Estimates for ideal, clean interfaces

According to surrogate r2SCAN+rVV10, a film of NdPt$_{2}$(110) on NaMgF$_{3}$(001) (remark: this method failed a lab check: work of separation) has a work of separation W$_{sep}$ of 1.1 J/m2.